# Predictions of a model fitted to DFT for possibly hypothetical materials (not first-principles results)

Task: estimate the ML-r²SCAN+rVV10 with HSE06 band edges result for the Ga(010)/Hf-terminated orthorhombic perovskite-structured SrHfO3(010) interface.
Answer: electron barrier 2.36 eV

Task: estimate the ML model of a learned potential result for amorphous GeAsSeS (atomic ratio Ge:As:Se:S = 19:21:53:7).
Answer: density 3.99 g/cm³

Task: estimate the ML-r²SCAN+rVV10 with HSE06 band edges result for a VN(100)/WS2(0001) Schottky contact (remark: this method failed a lab check).
Answer: electron barrier 0.26 eV

Task: estimate the ML-r²SCAN with HSE06 band edges result for F at the S position in Co2Ge3S3 (R-3, No. 148) (in the growth regime where the defect forms most readily) (remark: further charges may be stable).
Answer: formation energy with Fermi level in mid gap 1.83 eV